Machine-learning estimates, not calculations

Within ML-predicted r2SCAN+rVV10, R-3m Pt2Te3(0001) on C2/m CoGe(110) is found to have a work of separation of 1.3 J/m².

Within ML-predicted r2SCAN+rVV10, a TaC (100) [Fm-3m]/NbRu (110) [P4/mmm] stack is found to have a work of separation of 3.6 J/m².

I41md NbP(101) on Fm-3m TiN(100) was studied in ML-predicted r2SCAN+rVV10, where its work of separation equals 1.4 J/m².

Imm2 Cu2GeTe3(101) on R-3m RbHoSe2(0001) was studied in ML-predicted r2SCAN+rVV10 (remark: this method failed a lab check: work of separation), where its work of separation equals 0.3 J/m².

Within ML-predicted r2SCAN+rVV10, a film of Ba (110) on LiCl (001) (remark: this method failed a lab check: a work of adhesion's change between two substrates) is found to have a work of separation of 0.4 J/m².

Within ML-predicted r2SCAN+rVV10, a PbTiO3 (100) [P4mm]/Ag2SO4 (011) [Fddd] stack is found to have a work of separation of 1.1 J/m².

a film of CuPd (110) on Ta-terminated Ta2N (0001) was studied in ML-predicted r2SCAN+rVV10 (remark: this method has passed no lab check, and failed one on pairs that react), where its work of separation equals 5 J/m².

Within ML-predicted r2SCAN+rVV10, I-4 Zr3Te(101) on Cmce CoGe2(110) is found to have a work of separation of 3.3 J/m².